Machine-learning estimates, not calculations

crystal; functional; remark; result
film of CuPd(110) on Y-terminated YB₂(0001) (aluminium diboride type); ML-predicted r²SCAN+rVV10; this method has passed no lab check, and failed one on pairs that react; ideal work of separation (W_sep) 3.64 J m⁻²
tetragonal TaRu(110)/hexagonal MoTe₂(0001); ML-predicted r²SCAN+rVV10; this method failed a lab check: work of separation; separation work 1.51 J m⁻²
cubic MgO(100)/cubic Ge(111); ML-predicted r²SCAN+rVV10; -; separation work 0.38 J m⁻²
cubic Co₂FeGa(100)/tetragonal InGaP₂(100) [zincblende (110)]; ML-predicted r²SCAN+rVV10; this method failed a lab check: work of separation; separation work 2.59 J m⁻²
cubic Co₂FeAl(111)/trigonal Nd₂O₂S(0001); ML-predicted r²SCAN+rVV10; this method failed a lab check: work of separation; separation work 2.27 J m⁻²
I41/amd YSi2(101) on P63/mcm Sc5Ge3(10-10); ML-predicted r²SCAN+rVV10; -; separation work 2.48 J m⁻²
Im-3m Na(110) on P2/c YTaO4(001); ML-predicted r²SCAN+rVV10; this method failed a lab check: work of separation; separation work 0.7 J m⁻²
cubic YB₁₂(100)/rhombohedral BaTiF₆(101̄0); ML-predicted r²SCAN+rVV10; this method failed a lab check: work of separation; separation work 0.59 J m⁻²